Learned estimates of DFT results for possibly hypothetical materials.

Compound & Symmetry & Method & Width of the hyperbolic region [eV] \\
\hline
B$_{2}$TaY$_{2}$ & P4$_{2}$/mnm & ML-r2SCAN meta-GGA & 0.000 \\
Au$_{2}$Ir & P6/mmm & ML-r2SCAN meta-GGA & 0.000 \\
ZrZn2Co6Si3Sn2 & P21/m & ML-r2SCAN meta-GGA & 0.000 \\
Sr$_{3}$Zn & P4/mmm & ML-r2SCAN meta-GGA & 0.000 \\
Mg$_{5}$Sr & P3$_{1}$21 & ML-r2SCAN meta-GGA & 0.000 \\
Y2Mg4Zn2Ga3 & P-62m & ML-r2SCAN meta-GGA & 0.000 \\
GaTi$_{3}$Zr$_{2}$ & Cm & ML-r2SCAN meta-GGA & 0.000 \\
LaMgPdSn$_{2}$ & I-4m2 & ML-r2SCAN meta-GGA & 0.000 \\
La$_{2}$PZn & Amm2 & ML-r2SCAN meta-GGA & 0.000 \\
CCoNiRuSn & P-62m & ML-r2SCAN meta-GGA & 0.000 \\
AsNiPd$_{19}$Sn$_{3}$ & P4mm & ML-r2SCAN meta-GGA & 0.000 \\
NSSb$_{2}$Y$_{4}$ & P2/m & ML-r2SCAN+rVV10 & 0.000 \\